Estimated by a model fitted to DFT

crystal; functional; work of separation (WoS) [J m⁻²]
P63/mmc Tm(10-10) on Cmcm ZrSi2(021); ML-estimated r2SCAN+rVV10; 3.29